Machine-learning estimates, not calculations

| compound | space group | system | functional | result |
|---|---|---|---|---|
| ZrO2 (zirconium oxide) | P21/c | migration of the vanadium interstitial, monoclinic, charge state 0 | ML-predicted r²SCAN | migration barrier 2.47 eV |
| bixbyite Y2O3 | - | mobile interstitial S with charge +2 | estimated HSE06 | kinetic barrier to long-range diffusion 1.69 eV |